Rough figures, taken from calculations and perturbed at random

According to approximate HSE06, a Ca–Cu defect pair (Ca_Hf–Cu_i) in baddeleyite-type hafnium dioxide has a complex binding energy (positive if bound) for (Ca_Hf-Cu_i)^3- formed from Ca_Hf^2- + Cu_i^- of -0.09 eV.
According to approximate HSE06, an Al–C defect pair (AlGa–CO) in beta-gallia [C2/m] has a complex binding energy (positive if bound) for (Al_Ga-C_O)^0 formed from Al_Ga^0 + C_O^0 of -0.55 eV.
At the approximate HSE06 level, an As–Ga defect pair (AsSi–GaSi) in elemental silicon-I shows a complex binding energy (positive if bound) for Fermi energy at the valence band edge of 0.9 eV.
At the approximate HSE06 level, a Mg–vacancy defect pair (MgAl–VO) in alpha-aluminium oxide shows a complex binding energy (positive if bound) for Fermi energy at the valence band edge of 0.28 eV.
At the approximate HSE06 level, an Al–Sc defect pair (AlSi–ScSi) in 4H-carborundum shows a double acceptor level (-/2-) above E_v of 1.68 eV.
At the approximate HSE06 level, Sn on C's site next to a vacancy of C in C [Fd-3m] shows a complex binding energy (positive if bound) for (Sn_C-V_C)^2+ formed from Sn_C^0 + V_C^2+ of 9.08 eV.